# Surrogate-model predictions for known or invented materials (not simulated directly)

According to ML-r²SCAN+rVV10 with HSE06 band edges, FeNi(100) on rhombohedral MoS2(0001) (remark: this method failed a lab check) has a hole barrier of 0.79 eV.